These calculated values have been blurred a little, so none is exact.

Here the dopant energy difference (Si₀.₅Ge₀.₅ interior minus Si interior) for Zn substituting for Ge or Si at the Si₀.₅Ge₀.₅/Si(001) heterointerface (1.69 × 10¹⁴ atoms per square centimeter) (remark: the alloy is an ordered stand-in) is given by approximate r²SCAN as -0.5 eV.
If you need the E(dopant in In₀.₅Ga₀.₅P) − E(dopant in GaAs) for the In₀.₅Ga₀.₅P/GaAs(001) heterojunction with an interfacial H interstitial (1.56 × 10¹⁴ atoms per square centimeter), approximate r²SCAN gives -0.40 eV.
The approximate r²SCAN functional places the partitioning energy (bulk Ge minus bulk Si) for Na in an interfacial interstitial site of the Ge-on-Si(001) heterostructure (1.69 × 10¹⁴ atoms per square centimeter) at about -0.2 eV.
The approximate r²SCAN data give the dopant energy difference (Si₀.₇₅Ge₀.₂₅ interior minus Si interior) for Se substituting for Ge or Si at the Si₀.₇₅Ge₀.₂₅/Si(110) heterointerface (1.19 × 10¹⁴ atoms per square centimeter) (remark: the alloy is an ordered stand-in) as about -0.12 eV.
Method: approximate r²SCAN; property: partitioning energy (bulk Ge minus bulk Si); structure: Na in an interfacial interstitial site of the Ge-on-Si(111) heterostructure (1.95 × 10¹⁴ atoms per square centimeter); value: -0.25 eV.
As for As substituting for Ge or Si at the Si₀.₅Ge₀.₅/Si(110) heterointerface (1.19 × 10¹⁴ atoms per square centimeter) (remark: the alloy is an ordered stand-in), the dopant energy difference (Si₀.₅Ge₀.₅ interior minus Si interior) with approximate r²SCAN comes out at 0.13 eV.
The table lists the approximate r²SCAN dopant energy difference (Si₀.₅Ge₀.₅ interior minus Ge interior) for the Si₀.₅Ge₀.₅/Ge(001) heterojunction with an interfacial Ge or Si atom replaced by P (1.55 × 10¹⁴ atoms per square centimeter) (remark: the alloy is an ordered stand-in) as about -0.19 eV.
For Zn substituting for Ge or Si at the Si₀.₅Ge₀.₅/Si(001) heterointerface (1.69 × 10¹⁴ atoms per square centimeter) (remark: the alloy is an ordered stand-in), the dopant energy difference (Si₀.₅Ge₀.₅ interior minus Si interior) expected from approximate HSE is about -0.8 eV.
For reference, the approximate HSE dopant energy difference (Si₀.₇₅Ge₀.₂₅ interior minus Si interior) for Zn substituting for Ge or Si at the Si₀.₇₅Ge₀.₂₅/Si(110) heterointerface (1.19 × 10¹⁴ atoms per square centimeter) (remark: the alloy is an ordered stand-in) is about -0.31 eV.
Density functional theory with approximate r²SCAN puts the dopant energy difference (Si₀.₅Ge₀.₅ interior minus Si interior) for Cu (interstitial) at the boundary between the Si₀.₅Ge₀.₅ layer and the underlying Si(110) (1.19 × 10¹⁴ atoms per square centimeter) (remark: the alloy is an ordered stand-in) at 0.2 eV.
